Estimates for ideal, clean interfaces

Compound  Theory  Remark  Work of separation [J/m²]
PdAs2(110) (Pa-3)/KBiS2(10-14) (R-3m) junction  ML-predicted r2SCAN+rVV10  this method failed a lab check: work of separation  0.64
SrMg(110) (Pm-3m)/CoAl(110) (Pm-3m) junction  ML-predicted r2SCAN+rVV10  -  2.12
P4/mmm Sr2Nb5O9(001) on Fd-3m LuRh2(100)  ML-predicted r2SCAN+rVV10  -  2.18
ThN(111) (Fm-3m)/MgGeO3(110) (C2/c) junction  ML-predicted r2SCAN+rVV10  this method failed a lab check: work of separation  2.41
P6/mmm YbSi2(11-20) on P6222 NbGe2(10-11)  ML-predicted r2SCAN+rVV10  -  2.13
Pm-3m TiTc(110) on Pm-3m BaZrO3(110)  ML-predicted r2SCAN+rVV10  this method failed a lab check: work of separation  1.96
Ga(010)/Sc-terminated ScB2(0001) (aluminium diboride structure) stack  ML-predicted r2SCAN+rVV10  this method has passed no lab check, and failed one on pairs that react  2.89
Cu3Al(021) (Pmmn)/Zr(10-10) (P63/mmc) junction  ML-predicted r2SCAN+rVV10  -  3.32
Fe(110) on Ti-ended Ti5Si3(10−11) (Mn5Si3 structure)  ML-predicted r2SCAN+rVV10  this method has passed no lab check, and failed one on pairs that react  4.25
W(110) on MgF2(101) (rutile structure)  ML-predicted r2SCAN+rVV10  this method failed a lab check: a work of adhesion's change between two substrates  0.78
P6/mmm ZrB2(0001) on Im-3m Fe(110)  ML-predicted r2SCAN+rVV10  -  5.13
Ta2C(10-10) (P-3m1)/TaN(10-11) (P-6m2) junction  ML-predicted r2SCAN+rVV10  -  4.83
Sb2Te(0001) (P-3m1)/Cs2PbCl6(110) (Fm-3m) junction  ML-predicted r2SCAN+rVV10  this method failed a lab check: work of separation  0.38
Nb5Si3(100) (I4/mcm)/Sr3SnO(100) (Pm-3m) junction  ML-predicted r2SCAN+rVV10  -  2.07
P63/mmc ZrNi3(10-10) on R-3m RbTmO2(10-11)  ML-predicted r2SCAN+rVV10  this method failed a lab check: work of separation  1.53
Cu2GeS3(010) (Cc)/SrO(100) (Fm-3m) junction  ML-predicted r2SCAN+rVV10  -  0.77